A fitted model's guesses for possibly hypothetical materials (not simulated directly)

ML-DFT-r2SCAN predicts that double perovskite Sr2DyTaO6 has a static εr of 28.

ML-HSEsol predicts that ZnBeO2 (space group I-42d) has a static εr of 8.

ML-DFT-r2SCAN predicts that ZrAsO4F (space group C2/m) has a static εr of 12.

ML-r2SCAN+U and HSE06 predicts that TeMoO4 (space group I41md) has a static εr of 25.

ML-r2SCAN and HSE06 predicts that Sc2Zn2Po3Se3O8 (space group P63mc) has a static εr of 23.

ML-DFT-r2SCAN gives GaNbO4 (space group Pm) a static εr of 21.

ML-DFT-PBEsol predicts that NdNbO4 (space group C2/c) has a static εr of 21.

ML-DFT-r2SCAN gives Ca3ZnO4 (space group R-3c) a static εr of 22.

ML-r2SCAN+rVV10 and HSE06 gives CuSe2O5 (space group C2/c) a static εr of 7.

ML-r2SCAN and r2SCAN+rVV10 predicts that ordered BaSe0.25S0.75 (space group Cmmm) has a static εr of 13.

ML-DFT-r2SCAN gives Cu2CdO2(SeO4) (space group P-1) a static εr of 9.

ML-DFT-r2SCAN gives AgMg2GaS4 (space group Fdd2) a static εr of 7.

ML-r2SCAN0 gives rock-salt KF a static εr of 5.3.

ML-DFT-r2SCAN predicts that Ca4Ba4Fe3H22 (space group P-43m) has a static εr of 13.

ML-r2SCAN and HSE06 predicts that Cu2La2O5 (space group P212121) has a static εr of 18.

ML-DFT-r2SCAN gives LaPO4 (space group P212121) a static εr of 12.

ML-r2SCAN and PBEsol+U gives Ra2YbSbO6 (space group Fm-3m) a static εr of 20.

ML-DFT-r2SCAN predicts that CsLiSe (space group P4/nmm) has a static εr of 9.

ML-DFT-r2SCAN predicts that Na2SnF6 (space group P1) has a static εr of 5.6.

ML-r2SCAN+U and HSE06 gives FeIn2Al2O6N (space group P212121) a static εr of 12.

ML-r2SCAN+U and HSE06 gives ZnVSi2O6 (space group C2/c) a static εr of 7.

ML-DFT-r2SCAN gives Y4Al4O11 (space group P1) a static εr of 18.

ML-r2SCAN and r2SCAN+rVV10 predicts that Sr6La3Ta3Rh2O21 (space group R-3m) has a static εr of 27.

ML-DFT-r2SCAN gives NaTa3O8 (space group Ibam) a static εr of 46.

ML-r2SCAN and r2SCAN+rVV10 gives ordered In0.875Al0.125As (space group F-43m) a static εr of 15.

ML-r2SCANh gives Ba2Sc2SiIrSe8 (space group Pc) a static εr of 15.

ML-r2SCAN+U and HSE06 predicts that NaNbF6 (space group P-1) has a static εr of 5.5.

ML-DFT-r2SCAN gives Ag3BeF5 (space group I4/mcm) a static εr of 10.

ML-DFT-r2SCAN predicts that NaIn(AsO4)F (space group C2/c) has a static εr of 9.

ML-DFT-r2SCAN predicts that TlAlAs2 (space group P-4m2) has a static εr of 17.

ML-r2SCAN and r2SCAN+rVV10 predicts that BaCa5Se6 (space group C2/m) has a static εr of 12.

ML-r2SCAN, with HSE06's ε∞ gives K2Sb4O11 (space group Pmma) a static εr of 12.